Surrogate-model predictions

Calculations on a defect pair of B on the Si site and vanadium on the C site in 4H-silicon carbide with ML-hybrid DFT (HSE06) yield a pair binding energy (B_Si⁻ + vanadium_C⁰ → (B_Si-vanadium_C)⁻, isolated defects minus complex) of 1.23 eV.
Calculations on Lu on Hf's site next to Ta on Hf's site in polar orthorhombic HfO2 with ML-predicted HSE06 yield a neutral-state association energy of 4.35 eV.
Calculations on the nearest-neighbour configuration of the Fe-on-Zr substitution and Cu at an interstitial site in ZrSiO4 (I41/amd) with ML-HSE06 yield an energy lowering upon pairing, Fe_Zr(-1) + Cu_i(+1) → Fe_Zr–Cu_i(0) of 1.02 eV.
With surrogate HSE06, we obtain for Y occupying one Mo site directly beside the Y_Mo substitutional defect in molybdenite (MoS2) (P63/mmc) a binding energy (positive if they attract) (between neutral defects) of 0.24 eV.
Calculations on B on the In sublattice immediately neighbouring a single Cl interstitial in zinc-blende InP with estimated HSE06 yield a reaction energy gain for B_In(0) + Cl_i(-1) → B_In–Cl_i(-1) of 0.36 eV.
Calculations on the first-neighbour pair formed by a single Ca atom replacing Hf and a vacancy left by a missing Zr atom in Hf0.5Zr0.5O2 in hafnia's polar orthorhombic form, with Hf and Zr in alternate (001) planes with ML-HSE06 yield a reaction energy gain for Ca_Hf(-2) + v_Zr(-2) → Ca_Hf–v_Zr(-4) of 0.08 eV.
With ML-HSE06, we obtain for Cl on O's site next to Nb on Al's site in α-Al2O3 a binding energy (positive if they attract) (Cl_O(+1) + Nb_Al(-2) → Cl_O–Nb_Al(-1)) of 1.9 eV.
With ML-HSE06, we obtain for an extra, interstitial Mn atom beside F in place of one N atom in sinoite (Si2N2O) an energy released by the reaction F_N(-2) + Mn_i(-1) → F_N–Mn_i(-3) of 0.53 eV.